Rough figures, taken from calculations and perturbed at random.

The entry for an AlGaAs (Al fraction 0.625)/InAlP (In fraction 0.75) heterostructure (substrate: GaAs(001)) records the approximate HSE06 + SOC band offset VBM(first layer) − VBM(second layer) as about 0.20 eV.
[approximate hybrid DFT (HSE06)] The (2+/0) CTL below the CBM for the N-Sr pair (N_O–Sr_Hf) in monoclinic HfO2 (remark: N_O–Sr_Hf(0) has rearranged away from the named sites; the host may rearrange around N_O–Sr_Hf(0)) is about 3.39 eV.
The approximate DFT (r2SCAN) number for the upper limit of the migration energy for three-dimensional diffusion of La migration by the vacancy mechanism in GaN (P63mc, wurtzite, on Ga's site, paired with a vacancy of Ga, charge -3) is about 2.61 eV.
Based on approximate DFT (r2SCAN), the band offset CBM(Al0.5Ga0.5As) − CBM(GaAs) for the Al0.5Ga0.5As-on-GaAs(001) heterointerface is estimated at about 0.30 eV.
We consider Na hopping between interstitial positions in bixbyite Sc2O3 (Ia-3, q = +1), for which the approximate hybrid DFT (HSE06) three-dimensional migration energy is 1.88 eV.
Evaluating the (2+/0) CTL above the VBM for the C-vacancy pair (C_O–V_O) in HfZrO4 (Pc, long-range-ordered alloy) with approximate DFT (r2SCAN) gives 2.54 eV.
Going by approximate HSE06 (Ansatz, on a learned potential's structure, coarse mesh), the grain boundary segregation energy per defect for Cu Σ11(113) GB + S_i (site 2) + O_Cu (tight site) in a ×2 cell should be about -0.2 eV.
For the (+/0) CTL above the VBM of the N-N pair (N_O–N_O) in sinoite (Si2N2O), approximate hybrid DFT (HSE06) yields about 2.50 eV.
Our approximate hybrid DFT (HSE06) estimate of the metastable (0/-) CTL below the CBM for the Zr-K pair (Zr_Si–K_i) in α-quartz SiO2 (remark: the host may rearrange around Zr_Si–K_i(-1); Zr_Si–K_i(-1) may not be converged) is 1.36 eV.
The value we adopt for the approximate hybrid DFT (HSE06) E_b (Ga_Al (q = 0) + O_N (q = +1) → (Ga_Al-O_N) (q = +1), energy released on pairing) of the Ga-O pair (Ga_Al–O_N) in wurtzite AlN (P6_3mc) is -0.1 eV.
Approximate hybrid DFT (HSE06) highest saddle-point energy for solute jumps for Hf-vacancy-assisted migration of Hf-site Ti in polar orthorhombic HfO2 (Pca2_1, q = -4): 2.57 eV.
In approximate hybrid DFT (HSE06), the (-/2-) CTL below the CBM associated with the Te-vacancy pair (Te_Sb–V_Ga) in zinc blende GaSb is about 0.74 eV.
The approximate r2SCAN+rVV10 number for the work of separation W_sep of zinc monoarsenide (010) on a lanthanum gallate (100) substrate is 1.51 J/m2.
Approximate HSE06 + SOC | In_Si at the a-Ti0.50Si0.50/Si contact (plane 2, site 4, 4 Si neighbours, sample 24) | Φ_Bn shift | 0.48 eV
With approximate r2SCAN+rVV10, the work of separation W_sep for I41md NbAs(103) on P63/mmc NiSb(10-10) is 1.2 J/m2.
Within the approximate DFT (r2SCAN) approximation, the segregation energy from bulk Ge for interstitial chlorine at the interface of germanium grown on (110)-oriented silicon (0.8×10¹⁴ cm⁻²) (remark: another sort of site lies lower) takes the value about 0.0 eV.
Going by approximate DFT (r2SCAN), the segregation energy from bulk Ge for H as an interstitial at the interface of Si0.5Ge0.5 on Ge(001) (1.55×10¹⁴ per cm²) (remark: the alloy is an ordered stand-in) should be about -0.18 eV.
